* ScBa3O4 (#139): ML-DFT-r2SCAN B/G ratio 2.05